Values estimated by a neural network for materials that may not exist

Compound & Symmetry & Theory & Result \\
\hline
TiRu/diamond(001) Schottky contact & - & ML-r²SCAN & specific interface energy γ_i 3.8 J/m² \\
Sr12Pt3SeS2Br6 & P2/m & ML-HSE06 & predicted band-gap energy 0.0 eV \\